orthorhombic Ra2LiPCl3 (space group Cmc2_1) / ML-DFT (LDA) / ΔHf -2.11 eV atom⁻¹
orthorhombic Y3Cu4Ge4 (space group Immm) / ML-DFT (r2SCAN) / ΔHf -0.68 eV atom⁻¹